formula & space group & functional & predicted lowest direct bandgap [eV] \\
\hline
SrCdGeS4 & Ama2 & ML-HSEsol & 3.44 \\